ML estimates for real and hypothetical materials (not first-principles results)

Calculations on amorphous Ba0.49Si0.38Ta0.13O1.57 with ML-r2SCAN+rVV10 (remark: a learned potential made the glass) yield a Young's modulus E of 52 GPa.

Calculations on amorphous zirconium niobium silicon boron oxynitride (Zr0.29Nb0.28Si0.23B0.2O0.916N0.749) with ML-r2SCAN+rVV10 (remark: a learned potential made the glass) yield a Young's modulus E of 124 GPa.

With ML-r2SCAN+rVV10, we obtain for amorphous In0.89P0.06Ba0.05Ox (remark: a learned potential made the glass) a Young's modulus E of 96 GPa.

Calculations on amorphous Ge0.59Al0.21Ga0.11Sn0.09O1.84 with ML-r2SCAN+rVV10 (remark: a learned potential made the glass) yield a Young's modulus E of 77 GPa.

With ML-r2SCAN+rVV10, we obtain for amorphous W0.52Hf0.48O2.52 (remark: a learned potential made the glass) a Young's modulus E of 61 GPa.

With ML-r2SCAN+rVV10, we obtain for amorphous Si71Ta29 oxide (remark: a learned potential made the glass) a Young's modulus E of 68 GPa.

With ML-r2SCAN+rVV10, we obtain for amorphous Si0.53N0.23H0.19O0.05 (2.280 g/cc) (remark: a learned potential made the glass) a Young's modulus E of 106 GPa.

With ML-r2SCAN+rVV10, we obtain for amorphous Te73La23Fe4 oxide (remark: a learned potential made the glass) a Young's modulus E of 45 GPa.

With ML-r2SCAN+rVV10, we obtain for a-C₆₇H₂₃Si₁₀ (density 2.476 g/cm³) (remark: a learned potential made the glass) a Young's modulus E of 256 GPa.

Calculations on Ni0.68Si0.29Zr0.03 glass with ML-r2SCAN (remark: a learned potential made the glass; the modulus is about 15% above a fully relaxed glass's) yield a Young's modulus E of 136 GPa.

With ML-r2SCAN+rVV10, we obtain for amorphous hafnium barium oxynitride (Hf0.51Ba0.49O1.174N0.224) (remark: a learned potential made the glass) a Young's modulus E of 68 GPa.

With ML-r2SCAN+rVV10, we obtain for amorphous Al0.77Nb0.2Sc0.03Ox (remark: a learned potential made the glass) a Young's modulus E of 143 GPa.

With ML-r2SCAN+rVV10, we obtain for amorphous Si59La26Ti15 oxide (remark: a learned potential made the glass) a Young's modulus E of 74 GPa.

Calculations on amorphous Cu54B34Ti12 oxide with ML-r2SCAN+rVV10 (remark: a learned potential made the glass) yield a Young's modulus E of 68 GPa.

Calculations on amorphous silicon strontium zirconium aluminum oxynitride (Si0.46Sr0.27Zr0.2Al0.07O1.233N0.308) with ML-r2SCAN+rVV10 (remark: a learned potential made the glass) yield a Young's modulus E of 88 GPa.

Calculations on amorphous Te0.85Se0.09C0.06 with ML-r2SCAN+rVV10 (remark: a learned potential made the glass) yield a Young's modulus E of 19 GPa.

Calculations on amorphous Nb47Zr27Te26 oxide with ML-r2SCAN+rVV10 (remark: a learned potential made the glass) yield a Young's modulus E of 74 GPa.

With ML-r2SCAN+rVV10, we obtain for amorphous Al57Ba24Zn10Sr9 oxynitride with 29% N (remark: a learned potential made the glass) a Young's modulus E of 89 GPa.

With ML-r2SCAN+rVV10, we obtain for amorphous Y0.84Se0.1In0.06 (remark: a learned potential made the glass) a Young's modulus E of 45 GPa.

With ML-r2SCAN+rVV10, we obtain for amorphous C0.75B0.15Zr0.1 (3.052 g/cc) (remark: a learned potential made the glass) a Young's modulus E of 513 GPa.

With ML-r2SCAN+rVV10, we obtain for amorphous Al73Ti15Si7Zn5 oxide (remark: a learned potential made the glass) a Young's modulus E of 144 GPa.

Calculations on amorphous Mg88W12 oxynitride with 16% N with ML-r2SCAN+rVV10 (remark: a learned potential made the glass) yield a Young's modulus E of 120 GPa.

Calculations on amorphous S0.56Se0.32Ge0.12 with ML-r2SCAN+rVV10 (remark: a learned potential made the glass) yield a Young's modulus E of 11 GPa.

Calculations on amorphous Zn0.52W0.24Si0.17Ge0.07O1.72 with ML-r2SCAN+rVV10 (remark: a learned potential made the glass) yield a Young's modulus E of 61 GPa.